Estimates, from a fitted model

Columns: ML-estimated formation enthalpy [eV atom⁻¹]; ML-estimated melting point [K]; ML-estimated volume per atom [Å³]; ML-estimated Debye temperature [kelvins]; ML-estimated bulk modulus [GPa]
BaHf2PdO6, -3.12, 2300, 13.1, 410, 164
NH4Ga(SO4)2, -1.32, 630, 10.0, 400, 35.0
KYO2, -3.09, 2200, 15.9, 460, 85
Si0.8Sn0.2 (Fd-3m), 0.02, 1300, 22, 450, 82
Y2Pt2O7 (Fd-3m, no. 227), -2.26, 2100, 11.9, 450, 215
LuSc2SbO7, -3.26, 2200, 11.8, 540, 183
Fe0.2Pt0.8S1.33, -0.42, 1300, 17.9, 260, 91
In3Ge2, 0.01, 470, 25, 180, 49.9
CFe4O4 (Cmc21, no. 36), -1.30, 1400, 10.7, 450, 140
cobalt(III) oxide, -1.27, 1800, 9.0, 620, 236
Ag2Pb3S4, -0.35, 1000, 24, 170, 41.8
Rb3HgBr5, -1.56, 710, 37, 110, 12.1
EuBi, -1.06, 1500, 35, 150, 40.5
GdV4, 0.01, 1500, 17.3, 260, 98
Cu0.837Ca0.093O, -0.99, 1400, 11.2, 390, 145
NaLi2I3, -1.43, 730, 29, 180, 18.1